Values estimated by a neural network (not simulated directly):

formula, symmetry, functional, remark, result
orthorhombic YAlO₃(001) deposited on orthorhombic MoO₃(100), -, ML-r2SCAN+rVV10, this method failed a lab check, work of separation (WoS) 0.66 J m-2
KZnAlAs2, Ibca, ML-HSE06, -, predicted band gap 1.70 eV